{"formula": "triclinic Sr6Y4P5SN", "sg": "P1, No. 1", "xc": "ML-r²SCAN", "bulk resistivity times mean free path along the axis where the product is largest [×10⁻¹⁶ Ω m²]": 74}
{"formula": "monoclinic Y2AuGa2", "sg": "C2/m, No. 12", "xc": "ML-r²SCAN", "bulk resistivity times mean free path along the axis where the product is largest [×10⁻¹⁶ Ω m²]": 42.9}
{"formula": "tetragonal Y2Ir4AlGe3", "sg": "P-4m2, No. 115", "xc": "ML-r²SCAN", "bulk resistivity times mean free path along the axis where the product is largest [×10⁻¹⁶ Ω m²]": 22.9}
{"formula": "rhombohedral Y6CoCu5", "sg": "R3m, No. 160", "xc": "ML-r²SCAN", "bulk resistivity times mean free path along the axis where the product is largest [×10⁻¹⁶ Ω m²]": 23.8}
{"formula": "Cu3PbB", "sg": "C2/m", "xc": "ML-r²SCAN", "bulk resistivity times mean free path along the axis where the product is largest [×10⁻¹⁶ Ω m²]": 22.9}
{"formula": "Rh4Ir3Zn", "sg": "C2/m", "xc": "ML-r²SCAN", "bulk resistivity times mean free path along the axis where the product is largest [×10⁻¹⁶ Ω m²]": 13.0}
{"formula": "tetragonal Ca2Pd3LaGa4", "sg": "P-4m2, No. 115", "xc": "ML-r²SCAN", "bulk resistivity times mean free path along the axis where the product is largest [×10⁻¹⁶ Ω m²]": 37.7}
{"formula": "tetragonal NaAlSi", "sg": "P4/nmm, No. 129", "xc": "ML-r²SCAN", "bulk resistivity times mean free path along the axis where the product is largest [×10⁻¹⁶ Ω m²]": 374}